Estimated by a model fitted to DFT

We ran ML-HSE06 on a vacancy of In next to a vacancy of In in bixbyite In2O3 (Ia-3) (remark: shallow levels aren't counted) and found that its E(3-/1-) - E_VBM is 2.29 eV.